Estimates, from a fitted model

For each compound: ML-estimated total thermal conductivity [W/(m K)]; ML-estimated Debye temperature Θ_D [K]; ML-estimated volume per atom V₀ [Å^3]; ML-estimated highest phonon frequency [wavenumbers]
InGa2Sb3 is 7.2 242 30 220
thulium tribromide is 1.31 139 34 210
AgBiSeCl2 is 0.408 171 25 240
BeSb is 14.8 361 19.0 450
KCoSb is 4.39 185 28 270
CrFe4Ir12 is 22.3 375 13.6 230
BeSnAs2 is 11.1 347 22 550
SrFHgAsO3 is 0.94 238 16.4 810